Estimates, from a fitted model

Columns: ML-estimated volume per atom [Å³]; ML-estimated room-temperature thermal conductivity [W/(m K)]; ML-estimated volume modulus [GPa]; ML-estimated Debye temperature θ_D [K]; ML-estimated Young's modulus [GPa]
tetragonal CsIr (I4<sub>1</sub>/acd) | 36.1, 7.5, 25.4, 102, 26.1
Ta2MgBi9Te9 | 31.7, 0.51, 39.3, 151, 49.5
RbLaSb2Te3S2 | 32.5, 0.53, 26.9, 173, 35.9
AgC<sub>10</sub>Cs<sub>4</sub>F<sub>3</sub>O<sub>2</sub>Te | 21.3, 0.9, 16.8, 165, 20.0
Cu<sub>4</sub>NaO<sub>7</sub>Sb | 11.25, 3.1, 92, 399, 119
monoclinic CeO<sub>6</sub>W<sub>2</sub> (P2<sub>1</sub>/c) | 12.87, 3.9, 144, 376, 157
Mn6K16As7 | 31.5, 1.7, 18.8, 190, 22.4
Ba<sub>6</sub>C<sub>2</sub>FeN<sub>7</sub> | 20.5, 1.3, 52, 232, 53